Output of a DFT surrogate for real and hypothetical materials (not simulated directly)

At the ML-r2SCAN level, amorphous Al0.67Si0.27Ti0.06O0.976N0.459 (remark: a learned potential made the glass) shows a formation energy per atom of -2.41 eV per atom.
According to ML-r2SCAN, amorphous 79.5SiO2-10.8Y2O3-9.6Al2O3 (mol%) (remark: a learned potential made the glass) has a formation energy per atom of -3.10 eV per atom.
At the ML-r2SCAN+D3 level, amorphous Sb25S50Te25 (remark: a learned potential made the glass) shows a formation energy per atom of -0.06 eV per atom.
At the ML-r2SCAN level, amorphous Al43Si30Sc27 oxynitride with 37% N (remark: a learned potential made the glass) shows a formation energy per atom of -2.47 eV per atom.
At the ML-r2SCAN level, amorphous Si66Sc34 oxide (remark: a learned potential made the glass) shows a formation energy per atom of -3.14 eV per atom.
At the ML-r2SCAN+D3 level, amorphous Sb19Si6Te75 (remark: a learned potential made the glass) shows a formation energy per atom of 0.04 eV per atom.
According to ML-r2SCAN+D3, amorphous Ge28As3Se69 (remark: a learned potential made the glass) has a formation energy per atom of -0.15 eV per atom.
According to ML-r2SCAN, amorphous 98SiO2-2Y2O3 (mol%) (remark: a learned potential made the glass) has a formation energy per atom of -2.95 eV per atom.
At the ML-r2SCAN level, amorphous 98SiO2-2Sc2O3 (mol%) (remark: a learned potential made the glass) shows a formation energy per atom of -2.94 eV per atom.
According to ML-r2SCAN+D3, amorphous As22Sb20Si37S21 (remark: a learned potential made the glass) has a formation energy per atom of -0.11 eV per atom.
At the ML-r2SCAN+D3 level, amorphous Sb29Ge9Se62 (remark: a learned potential made the glass) shows a formation energy per atom of -0.19 eV per atom.
According to ML-r2SCAN, amorphous Si67Al33 oxynitride with 22% N (remark: a learned potential made the glass) has a formation energy per atom of -2.49 eV per atom.
At the ML-r2SCAN level, amorphous 69.1SiO2-21.2Sc2O3-9.7MgO (mol%) (remark: a learned potential made the glass) shows a formation energy per atom of -3.17 eV per atom.
According to ML-r2SCAN, amorphous Si0.62Al0.32Sc0.06O1.576N0.156 (remark: a learned potential made the glass) has a formation energy per atom of -2.81 eV per atom.
According to ML-r2SCAN, amorphous Sc52Si38Mg10 oxynitride with 33% N (remark: a learned potential made the glass) has a formation energy per atom of -2.64 eV per atom.
At the ML-r2SCAN+D3 level, amorphous As25Ga6Se51Te18 (remark: a learned potential made the glass) shows a formation energy per atom of -0.06 eV per atom.
According to ML-r2SCAN, amorphous Si0.55Ta0.42Y0.03O1.881N0.209 (remark: a learned potential made the glass) has a formation energy per atom of -2.73 eV per atom.
At the ML-r2SCAN+D3 level, amorphous Ga19As7Se62S12 (remark: a learned potential made the glass) shows a formation energy per atom of -0.24 eV per atom.
According to ML-r2SCAN+D3, amorphous As38Si7Ge43Te12 (remark: a learned potential made the glass) has a formation energy per atom of 0.03 eV per atom.
According to ML-r2SCAN+D3, amorphous Sb41Ge18S41 (remark: a learned potential made the glass) has a formation energy per atom of -0.10 eV per atom.
At the ML-r2SCAN level, amorphous 68.4SiO2-22.4Y2O3-9.2Al2O3 (mol%) (remark: a learned potential made the glass) shows a formation energy per atom of -3.25 eV per atom.
At the ML-r2SCAN level, amorphous 64.6SiO2-24.2La2O3-11.2TiO2 (mol%) (remark: a learned potential made the glass) shows a formation energy per atom of -3.29 eV per atom.
At the ML-r2SCAN level, amorphous La48Si35Ta17 oxide (remark: a learned potential made the glass) shows a formation energy per atom of -3.36 eV per atom.
According to ML-r2SCAN+D3, amorphous As40Sb5Si31Se24 (remark: a learned potential made the glass) has a formation energy per atom of -0.08 eV per atom.